Estimates from a network trained on simulations (not simulated directly):

When Cs3La2PuTe6 in C2/m, monoclinic is calculated with ML-DFT (r2SCAN), the ε_∞ (r2SCAN) is 5.63.

When BaMoO6PbS in P4mm, tetragonal is calculated with ML-DFT (r2SCAN), the ε_∞ (r2SCAN) is 4.31.

When Ag6Au2BSe6Tl in Cm, monoclinic is calculated with ML-DFT (r2SCAN), the high-frequency dielectric constant is 9.5.

We ran ML-DFT (r2SCAN) on Li2ZnS2 in P3m1 and found that its ε_∞ (r2SCAN) is 4.67.

When Cr3CsS5 in C2/m, monoclinic is calculated with ML-hybrid DFT (HSE06), the high-frequency dielectric constant is 7.26.

When CaFrNa3O7Si2 in Cmcm, orthorhombic is calculated with ML-r2SCAN and HSE06, the high-frequency dielectric constant is 2.63.

When Ca3Cu2Mg2P4 in P-3m1, trigonal is calculated with ML-r2SCAN and r2SCAN+rVV10, the high-frequency dielectric constant is 9.0.

When C2CuNa2O6 in Fdd2, orthorhombic is calculated with ML-hybrid DFT (HSE06), the high-frequency dielectric constant is 2.48.

We ran ML-hybrid DFT (HSE06) on B6O34Pt3Y4Zn13 in C2/m, monoclinic and found that its high-frequency dielectric constant is 3.90.

When GaNbO8Zr2 in I-42m, tetragonal is calculated with ML-DFT (r2SCAN), the high-frequency dielectric constant is 5.30.

When BiClNi3O8Se2 in Pmmn, orthorhombic is calculated with ML-hybrid DFT (HSE06), the high-frequency dielectric constant is 3.90.

When H10Li4MnN3 in I2_13, cubic is calculated with ML-hybrid DFT (HSE06), the high-frequency dielectric constant is 2.87.

We ran ML-hybrid DFT (HSE06) on RbMnAs in P4/nmm and found that its high-frequency dielectric constant is 6.69.

We ran ML-DFT (r2SCAN) on Ca2In2O6Sr in I4/mmm, tetragonal and found that its high-frequency dielectric constant is 3.88.

We ran ML-hybrid DFT (HSE06) on Cd3O8Ta2 in C2/c, monoclinic and found that its high-frequency dielectric constant is 3.95.

We ran ML-r2SCANh on S4SiZn2 in I-42m, tetragonal and found that its high-frequency dielectric constant is 4.87.